A machine-learned model estimated all of the following values to approximate the stated functional; they are not calculations or measurements. Some random noise has been added.

Modelling the Cr interstitial at the boundary between SiGe(001) and a film of Pt3Si (cementite type) (remark: an idealized interface) with ML-r2SCAN, one finds that the segregation energy is -2.2 eV.
The ML-r2SCAN data give the interfacial segregation energy for the Se-on-Si substitution at the boundary between Si(111) and a film of Mo3Ge (remark: an idealized interface) as about -2.4 eV.
If you need the bulk-to-interface segregation energy for Ni2Ga3 on Si(110) with an extra vanadium atom between lattice sites at the interface (remark: an idealized interface), ML-r2SCAN gives -2.3 eV.
When an interstitial Zn atom at the interface of W on Ge(111) (remark: an idealized interface) is treated with ML-r2SCAN, the dopant segregation energy (best interface site relative to the semiconductor interior, negative if the interface is preferred) is -1.8 eV.
Note on the Al interstitial at the interface of Ti2In5 on Si(001) (remark: an idealized interface): energy of segregation (dopant at the optimal interface site minus dopant in the semiconductor) with ML-r2SCAN is -2.70 eV.
The ML-r2SCAN bulk-to-interface segregation energy for the Be-on-Si substitution at the buried interface of Ti-covered Si(001) (remark: an idealized interface) is about -2.5 eV.
System: the Sb-on-Ge substitution at the plane of contact between Ag and Ge(110) (remark: an idealized interface); functional: ML-r2SCAN; segregation energy: -1.2 eV.
Q: What is the ML-r2SCAN interfacial dopant segregation energy for an interstitial Al atom at the interface between W and Ge(110) (remark: an idealized interface)? A: -3.23 eV.
For a system consisting of the Gd/Si(001) interface with a single Cl interstitial (remark: an idealized interface), the ML-r2SCAN interfacial segregation energy is -6.4 eV.
Note that the ML-r2SCAN energy of segregation (dopant at the optimal interface site minus dopant in the semiconductor) for interstitial Ti at the Si(001) face beneath a layer of HfGe2 (remark: an idealized interface) is -1.66 eV.
For the bulk-to-interface transfer energy (dopant energy at the best interface site minus that in the semiconductor) of Bi occupying one Si site at the Si(111) face beneath a layer of Bi (remark: an idealized interface), ML-r2SCAN yields -1.5 eV.
For N at an interstitial site at the interface of SiGe(110) with an overlayer of Gd (remark: an idealized interface), the segregation energy per dopant atom at the ML-r2SCAN level of theory is about -3.74 eV.
